Estimated by a model fitted to DFT

1. α-quartz germanium oxide, complex of K substituting for Ge and an interstitial Be atom (K_{Ge}–Be_{i}): surrogate HSE06 hybrid DFT binding energy (positive if they attract) (between neutral defects) 8.53 eV
2. monoclinic HfO2 in P21/c, Si on Hf's site next to Te on O's site: ML-HSE06 hybrid DFT binding energy (positive if they attract) (Si_Hf(0) + Te_O(0) → Si_Hf–Te_O(0)) 2.26 eV
3. germanium-I, complex of substitutional C and substitutional Sb (CGe–SbGe): surrogate HSE06 hybrid DFT binding energy (positive if they attract) (C_Ge(0) + Sb_Ge(+1) + 2 e⁻ → C_Ge–Sb_Ge(-1)) 0.13 eV
4. wurtzite gallium(III) nitride in P6_3mc, complex of Cl substituting for N and Ti substituting for Ga (ClN–TiGa): ML-predicted HSE06 hybrid DFT binding energy (positive if they attract) (between neutral defects) 0.54 eV
5. 4H-silicon carbide in P6_3mc, complex of Ge substituting for Si and Ni substituting for Si (GeSi–NiSi): ML-estimated HSE06 hybrid DFT binding energy (positive if they attract) (Ge_Si(0) + Ni_Si(-2) → Ge_Si–Ni_Si(-2)) -0.11 eV
6. sapphire (aluminium oxide), complex of an interstitial Be atom and an interstitial Cu atom (Be_{i}–Cu_{i}): surrogate HSE06 hybrid DFT binding energy (positive if they attract) (Fermi level at the conduction band's bottom) 1.05 eV
7. cubic Y2O3 in Ia-3, C on O's site next to La on Y's site: ML-HSE06 hybrid DFT binding energy (positive if they attract) (between neutral defects) 0.32 eV
8. cubic boron arsenide in F-43m, complex of Cl substituting for As and a missing As atom (ClAs–VAs): ML-predicted HSE06 hybrid DFT binding energy (positive if they attract) (Fermi level at the conduction band's bottom) 0.89 eV
9. cubic diamond (carbon), complex of substitutional Al and substitutional Zn (AlC–ZnC): ML-HSE06 hybrid DFT binding energy (positive if they attract) (Al_C(0) + Zn_C(0) → Al_C–Zn_C(0)) 3.99 eV
10. cubic gallium(III) arsenide, complex of S substituting for As and Y substituting for Ga (SAs–YGa): ML-predicted HSE06 hybrid DFT binding energy (positive if they attract) (Fermi level at the valence band's top) 0.33 eV
11. α-quartz silicon dioxide in P3_221, complex of Ga substituting for Si and Lu substituting for Si (GaSi–LuSi): ML-predicted HSE06 hybrid DFT binding energy (positive if they attract) (Ga_Si(0) + Lu_Si(0) → Ga_Si–Lu_Si(0)) 1.05 eV
12. cubic calcium fluoride, complex of S substituting for F and a missing F atom (SF–VF): ML-estimated HSE06 hybrid DFT binding energy (positive if they attract) (between neutral defects) 4.63 eV
13. zinc blende indium(III) phosphide, complex of N substituting for P and an interstitial Cu atom (N_{P}–Cu_{i}): ML-predicted HSE06 hybrid DFT binding energy (positive if they attract) (between neutral defects) 0.12 eV
14. cuprite (dicopper oxide), complex of an interstitial K atom and an interstitial N atom (K_{i}–N_{i}): ML-HSE06 hybrid DFT binding energy (positive if they attract) (between neutral defects) 1.95 eV
15. diamond cubic Si in Fd-3m, interstitial Cl next to interstitial Cr: surrogate HSE06 hybrid DFT binding energy (positive if they attract) (between neutral defects) 1.07 eV
16. beta-Ga2O3 in C2/m, Sn on Ga's site next to interstitial Li: ML-predicted HSE06 hybrid DFT binding energy (positive if they attract) (Fermi level at mid-gap) -0.39 eV
17. wurtzite ZnO in P63mc, vacancy of Zn next to interstitial Be: ML-predicted HSE06 hybrid DFT binding energy (positive if they attract) (Fermi level at the valence band's top) 2.14 eV
18. CuAu-type InGaAs2, complex of a missing Ga atom and an interstitial Fe atom (v_{Ga}–Fe_{i}), ordered mixed crystal: estimated HSE06 hybrid DFT binding energy (positive if they attract) (v_Ga(-3) + Fe_i(+1) → v_Ga–Fe_i(-2)) 1.56 eV
19. zinc blende ZnS, complex of Al substituting for Zn and C substituting for S (AlZn–CS): ML-predicted HSE06 hybrid DFT binding energy (positive if they attract) (Al_Zn(+1) + C_S(-2) → Al_Zn–C_S(-1)) 1.51 eV
20. InGaZnO4 (IGZO) in P2/m, complex of a missing O atom and an interstitial vanadium atom, ordered mixed crystal: surrogate HSE06 hybrid DFT binding energy (positive if they attract) (v_O(+2) + vanadium_i(+2) → v_O–vanadium_i(+4)) -0.79 eV
21. rutile stannic oxide, complex of La substituting for Sn and a missing O atom (LaSn–VO): ML-HSE06 hybrid DFT binding energy (positive if they attract) (La_Sn(-1) + v_O(+2) → La_Sn–v_O(+1)) 1.5 eV
22. 2H-tungsten disulphide in P6_3/mmc, complex of Al substituting for W and an interstitial N atom (Al_{W}–N_{i}): ML-predicted HSE06 hybrid DFT binding energy (positive if they attract) (Al_W(-1) + N_i(+1) → Al_W–N_i(0)) 1.41 eV
23. m-zirconium oxide, complex of Ba substituting for Zr and Cl substituting for O (BaZr–ClO): estimated HSE06 hybrid DFT binding energy (positive if they attract) (Ba_Zr(0) + Cl_O(+3) → Ba_Zr–Cl_O(+3)) 1.27 eV
24. MgO in Fm-3m, interstitial H next to interstitial H: ML-estimated HSE06 hybrid DFT binding energy (positive if they attract) (between neutral defects) 3.43 eV